Formula	Symmetry	Theory	Shear modulus of elasticity [GPa]
Ba3Fe2Ge4N14	C2	ML-r²SCAN+U	36.6